Output of a DFT surrogate for possibly hypothetical materials (not calculations)

Within ML-r²SCAN, CrSr₃N₄ [Pbca] is found to have a C12 of 50 GPa. Ga₂Ca₃Si₂ [C2/m] was studied in ML-r²SCAN, where its ω_p,min equals 2.07 eV. Within ML-r²SCAN, Sn₂RuHfY₆ [P2₁/c] is found to have a R at the reflectance dip of 43.4 %. Ca2CeH8 [Immm] was studied in ML-r²SCAN, where its density ρ equals 3.45 g/cm^3. Within ML-r²SCAN, Sc₄SiN₂S [P6̄m2] is found to have a root-mean-square Fermi velocity of 4.84 ×10⁵ m/s. Sc₃Al₈Co₈Sb₃Pd₇ [Fm3̄m] was studied in ML-r²SCAN, where its g(E_F) equals 0.263 per eV per atom. a HfSiO₄ (100)/Zn₂SnO₄ (010) [spinel (110)] junction was studied in ML-r2SCAN+rVV10 with HSE06 band edges, where its conduction band offset of the film with respect to the substrate equals 2.97 eV. B₂AlAsP₂ [P1] was studied in ML-r2SCAN+rVV10, where its cohesive energy E_c equals 4.82 eV/atom.